Estimates, from a fitted model

Columns: ML-estimated band gap [eV]; ML-estimated bulk modulus [GPa]; ML-estimated ε_0; ML-estimated average volume per atom [Å³ per atom]
strontium silver bismuth sulfide (SrAgBiS3): 1.4, 47, 37, 24.2
Yb2FeSe4: 1.2, 59, 14, 25.0
Bi1.19Sb0.81Se2O: 0.70, 58, 170, 23.3
strontium hafnium telluride (SrHfTe3): 0.62, 43, 27, 31.7
iron chromium oxide (Fe1.44Cr0.56O3): 1.8, 200, 18, 10.21
NaCu1.1Sn0.9O4: 1.7, 78, 11, 12.38
strontium hafnium titanium oxide (SrHf0.56Ti0.44O3): 3.5, 160, 57, 12.87
CuI2: 1.5, 18, 7.9, 32.1
Cu1.85Zn1.1SnS3.69Te0.41: 1.4, 68, 12, 20.8
cerium cesium sodium telluride (CeCs2Na3Te4): 1.9, 18, 9, 39.4
KZnAsS3: 2.6, 22, 9, 25.0
Na3ScBr0.6Cl5.4: 4.9, 20, 6.5, 25.2
Al0.21In0.79As: 0.9, 62, 14, 26.6
AgGeAsS4: 2.2, 26, 14, 22.1
BaNa2GeTe4 (I-42d, No. 122): 1.4, 22, 12, 33.7
Na2SrGeTe4: 1.4, 22, 13, 31.9
barium gadolinium oxide (BaGd2O4): 4.9, 110, 21, 16.25
neodymium terbium iridium oxide (Nd0.2Tb1.8Ir2O7): 0.24, 200, 15, 12.12
Na0.86Cs1.14Te: 2.8, 15, 8, 42.1
zinc cadmium oxide (Zn0.64Cd0.36O): 2.7, 130, 9, 13.19
Cs4Eu0.1Pb0.9Br6: 3.7, 11, 7.1, 43.6
Cs0.7Rb0.3CdI3: 3.2, 12, 7.8, 43.1
B2Se8SiSm2: 2.1, 48, 13, 22.9
BaCuSeCl: 2.9, 45, 11, 24.7
MgAg(SeO4)2: 2.6, 48, 7.7, 13.36
diarsenic pentaselenide (As2Se5): 1.8, 14, 12, 27.0
KTb9(Zn2Se9)2: 1.9, 53, 14, 26.2
Cu2HgSbS4: 1.0, 63, 16, 21.4
aluminum tin selenide (Al2SnSe4): 2.2, 27, 21, 25.8
copper aluminum gallium telluride (CuAl0.18Ga0.82Te2): 1.4, 52, 12, 27.0
Na3Zn0.8Ca0.2B5O10: 3.3, 48, 6.1, 11.47
indium copper selenide (In1.85Cu0.4Se2.6): 1.1, 38, 12, 27.2